Formula  Symmetry  Method  SOC-corrected r2SCAN band gap [eV]
Na3 P4 S12 Tl5  C2/c  ML-r2SCAN + SOC  2.31